Surrogate-model predictions

crystal  theory  remark  interfacial work of separation [J/m2]
TaP(001) (I4₁md) deposited on SrSi₆N₈(100) (Imm2)  estimated r2SCAN+rVV10  this method failed a lab check: work of separation  3.68
ZnSiAs₂(110) (I4̄2d) deposited on FeSi(110) (P2₁3)  estimated r2SCAN+rVV10  -  2
Fd-3m LiZn(100) on P63/mmc MgMoN2(10-12)  estimated r2SCAN+rVV10  this method failed a lab check: work of separation  2.23
LaBi(100) (Fm3̄m) deposited on TiRe(100) (Pm3̄m)  estimated r2SCAN+rVV10  -  2.32
R-3m Sb(0001) on R-3 YI3(0001)  estimated r2SCAN+rVV10  this method failed a lab check: work of separation  0.24
WC(101̄1) (P6̄m2) deposited on ZrGe₂(001) (Cmcm)  estimated r2SCAN+rVV10  -  3.54
KYS₂(0001) (R3̄m) deposited on La₃TaO₇(110) (Cmcm)  estimated r2SCAN+rVV10  -  1.72
Fm-3m CoSi2(110) on R3c BiAlO3(11-20)  estimated r2SCAN+rVV10  this method failed a lab check: work of separation  2.38
PbS(100) (Fm3̄m) deposited on TlBiS₂(101̄4) (R3̄m)  estimated r2SCAN+rVV10  -  0.86
Ca₃PN(100) (Pm3̄m) deposited on InAs(110) (F4̄3m)  estimated r2SCAN+rVV10  -  1.09
LiTl(110) (Pm3̄m) deposited on GaSb(110) (F4̄3m)  estimated r2SCAN+rVV10  this method failed a lab check: work of separation  0.97
Fm-3m LaS(100) on I4/mmm Cs2HgO2(101)  estimated r2SCAN+rVV10  this method failed a lab check: work of separation  0.77
Ca₂Nb₂O₇(110) (Fd3̄m) deposited on Y₂Ti₂O₇(110) (Fd3̄m)  estimated r2SCAN+rVV10  -  2.66
I4/m Ti5Te4(110) on R-3m KErS2(10-14)  estimated r2SCAN+rVV10  this method failed a lab check: work of separation  0.49
Li(110) on top of ZrC(110)  estimated r2SCAN+rVV10  this method has passed no lab check, and failed one on pairs that react  2.35
ZnO(101̄0) (P6₃mc) deposited on TiS₃(101̄) (P2₁/m)  estimated r2SCAN+rVV10  -  0.67
GeTe(100) (Fm3̄m) deposited on BaMg₂P₂(101̄1) (P3̄m1)  estimated r2SCAN+rVV10  -  0.76
Ni₃B(001) (Pnma) deposited on Cu₂HgSiS₄(110) (Pmn2₁)  estimated r2SCAN+rVV10  this method failed a lab check: work of separation  2.12
Im-3m Li(110) on I4/m Ba2CaWO6(112)  estimated r2SCAN+rVV10  this method failed a lab check: work of separation  1.55
RhSi(100) (P2₁3) deposited on ScPdSb(110) (F4̄3m)  estimated r2SCAN+rVV10  this method failed a lab check: work of separation  2.23
MnPd(101) (P4/mmm) deposited on Pt₃Si(101̄) (C2/m)  estimated r2SCAN+rVV10  -  3.45
Pb(111) on RuO2(110) (rutile structure)  estimated r2SCAN+rVV10  this method has passed no lab check, and failed one on pairs that react  1.37
TaP(101) (I4₁md) deposited on Mo₃B₂(201) (P4/mbm)  estimated r2SCAN+rVV10  -  3.98
I4/mcm Hf2Ge(211) on Cmce CoGe2(201)  estimated r2SCAN+rVV10  -  3.02